Estimates, from a fitted model

Columns: ML-estimated elastic constant C11 [GPa]; ML-estimated point of fusion [K]
La21Mn8Sn7Ir12 (Fm-3m) = 103, 1370
Tb0.95Nd0.05 = 67, 1500
Ta0.25Mo0.75S2 = 212, 1526
K2BaMnF6 = 96, 1137
AsCaLi = 99, 1606
Fe0.96Cu0.04 = 217, 1635
Pd0.8Ni0.2 = 233, 1573
Cl6K2LiSb = 29.2, 634
EuTi0.96Nb0.04O3 = 321, 2189
SnBr3.17F0.06 = 17.2, 367
Cs0.8K0.2ZnF3 = 92, 1012
Fe0.5Ag0.5 = 156, 1327
Fe0.98Ga0.02 = 224, 1699
NiOSiSr = 179, 1538
F5FeIRbSr = 68, 988
BBa = 50, 1348
Ba2CoS2Se = 67, 1513
cubic Ba24Pb136 (Fd-3m) = 49.4, 772
Cr17Ge31 = 182, 1143
CCd2NdRu2 = 202, 1376
Ti1.5Ni0.5 = 185, 1394
AgMnNi = 147, 1285
Te0.97Se0.03 = 33.5, 671
ordered K0.5Cs0.5Br = 33.4, 908
Al0.48In0.32Co6.32W0.88 = 267, 1467
CsTlPF7 = 27.8, 555
Ag3F11Ti2 = 70, 689
Ti0.96Bi0.04O2 = 284, 1952